Surrogate-model predictions

ML-r²SCAN+rVV10 predicts that Imm2 Cu2SnTe3(010) on P4mm BaTiO3(210) (remark: this method failed a lab check: work of separation) has a work of separation of 0.62 J/m².

ML-r²SCAN+rVV10 gives the trigonal Hf₂N₂S(01-11)/cubic Rb₂Te(110) interface a work of separation of 0.38 J/m².

ML-r²SCAN+rVV10 predicts that the marcasite-type CuSe₂(101)/tetragonal CoPt(101) interface has a work of separation of 2.11 J/m².

ML-r²SCAN+rVV10 predicts that I4/m Ti5Se4(110) on Fm-3m Th(100) has a work of separation of 1.73 J/m².

ML-r²SCAN+rVV10 predicts that the tetragonal Ir₃Si(110)/rhombohedral Ag₃AsSe₃(11-20) interface (remark: this method failed a lab check: work of separation) has a work of separation of 2.31 J/m².

ML-r²SCAN+rVV10 gives the tetragonal Hf₃Ge₂(100)/cubic TlBr(110) interface (remark: this method failed a lab check: work of separation) a work of separation of 1.25 J/m².

ML-r²SCAN+rVV10 gives the orthorhombic Hf₃AlN(010)/zircon-type HfSiO₄(101) interface (remark: this method failed a lab check: work of separation) a work of separation of 2.11 J/m².

ML-r²SCAN+rVV10 gives the tetragonal MnIr(101)/cubic LaZn(100) interface a work of separation of 3.1 J/m².

ML-r²SCAN+rVV10 gives Pm-3n Mo3Si(100) on I4/mmm Na2HgO2(001) (remark: this method failed a lab check: work of separation) a work of separation of 2.04 J/m².

ML-r²SCAN+rVV10 gives the rhombohedral Y₆WO₁₂(10-11)/rhombohedral KNdS₂(10-11) interface a work of separation of 1.1 J/m².

ML-r²SCAN+rVV10 predicts that the hexagonal Pd₂Ge(11-21)/cubic Cu₃Au(100) interface has a work of separation of 2.95 J/m².

ML-r²SCAN+rVV10 gives the rhombohedral La₂GeI₂(0001)/hexagonal BeO(10-10) interface a work of separation of 0.28 J/m².

ML-r²SCAN+rVV10 gives the hcp Tl(0001)/monoclinic Zn₂V₂O₇(110) interface (remark: this method failed a lab check: work of separation) a work of separation of 0.55 J/m².

ML-r²SCAN+rVV10 gives the cubic ZrIr₃(100)/skutterudite IrAs₃(100) interface (remark: this method failed a lab check: work of separation) a work of separation of 3.44 J/m².

ML-r²SCAN+rVV10 gives P63/mmc Tl(10-11) on Pnnm CrB4(001) a work of separation of 1.6 J/m².

ML-r²SCAN+rVV10 gives the face-centered cubic Ag(111)/rhombohedral KPrO₂(0001) interface (remark: this method failed a lab check: work of separation) a work of separation of 0.43 J/m².

ML-r²SCAN+rVV10 gives the orthorhombic CuTe(001)/orthorhombic InSbS₃(001) interface (remark: this method failed a lab check: work of separation) a work of separation of 0.27 J/m².

ML-r²SCAN+rVV10 predicts that the tetragonal CoSn₂(101)/tetragonal Ta₃B₂(100) interface has a work of separation of 3.07 J/m².

ML-r²SCAN+rVV10 gives the hexagonal Zr(10-11)/cubic ZnSe(110) interface (remark: this method failed a lab check: work of separation) a work of separation of 2.24 J/m².

ML-r²SCAN+rVV10 predicts that the cubic Si(111)/triclinic Bi₄O₇(010) interface has a work of separation of 2.2 J/m².

ML-r²SCAN+rVV10 gives the hexagonal NbSi₂(10-10)/B2 HoMg(100) interface a work of separation of 3.22 J/m².

ML-r²SCAN+rVV10 predicts that the orthorhombic CoAsS(010)/orthorhombic La₃TaO₇(100) interface has a work of separation of 0.67 J/m².

ML-r²SCAN+rVV10 gives the hexagonal Sc₅Ge₃(10-11)/SnSe(100) (Pnma) interface (remark: this method failed a lab check: work of separation) a work of separation of 1.42 J/m².

ML-r²SCAN+rVV10 predicts that the 1T-PtTe₂(0001)/4H-CdBr₂(0001) [4H polytype] interface (remark: this method failed a lab check: work of separation) has a work of separation of 0.27 J/m².

ML-r²SCAN+rVV10 predicts that Pnnm Zr2Se(110) on P63/mmc PdTe(0001) has a work of separation of 3.17 J/m².

ML-r²SCAN+rVV10 gives Pm-3n Cr3Si(110) on P6/mmm NbAu2(10-10) a work of separation of 5.27 J/m².

ML-r²SCAN+rVV10 gives the cubic antiperovskite K₃AuO(110)/cubic ZrO₂(110) interface a work of separation of 1.36 J/m².

ML-r²SCAN+rVV10 predicts that the rock-salt KF(100)/trigonal BaMg₂As₂(0001) interface has a work of separation of 0.66 J/m².

ML-r²SCAN+rVV10 predicts that the tetragonal SnO₂(101)/hexagonal WS₂(0001) interface has a work of separation of 0.42 J/m².

ML-r²SCAN+rVV10 predicts that the B2 HoMg(110)/fcc Rh(111) interface has a work of separation of 4.25 J/m².

ML-r²SCAN+rVV10 gives the hexagonal AlB₂(0001)/hexagonal BeO(0001)A interface (remark: this method failed a lab check: work of separation) a work of separation of 2.45 J/m².

ML-r²SCAN+rVV10 gives the hexagonal Ti₂GaC(0001)/trigonal Ge₂As₂Te₅(0001) interface (remark: this method failed a lab check: work of separation) a work of separation of 2.62 J/m².